formula & symmetry & functional & result \\
\hline
Cu$_{2}$Ge$_{2}$Tm & I4/mmm, no. 139 & ML-DFT-r2SCAN & G 60 GPa \\
BaTi$_3$Ni$_5$B$_6$O$_{21}$ & I-42d, No. 122 & ML-r2SCAN+U, with HSE06's ε∞ & total (electronic + ionic) dielectric constant 12.1 \\